Machine-learning estimates for known or invented materials:

an ML model of the study of adsorption in HSE06+D4 (starting from r2SCAN+rVV10's structures) run on RbAgS3(010) surface (space group C2/c) finished: adsorption energy E_ads of CO calculated using HSE06 with the D4 dispersion correction = -0.22 eV
ML-r2SCAN+rVV10 run on Cs3Ge7TcSiF32 (space group Cm) finished: E_form = -2.71 eV/atom
ML-DFT-r2SCAN run on Ca2Zr4Zn3Ni27 (space group P4/mmm) finished: G = 75 GPa
an ML model of a learned potential run on amorphous Si95Ho5 oxynitride with 33% N finished: specific mass = 2.81 g/cm^3